Compound; System; Method; Migration energy [eV]
chalcopyrite magnesium germanium diarsenide; migration of the magnesium interstitial, ion charge: 2, path: the easiest; ML-r2SCAN on a learned potential's paths; 0.45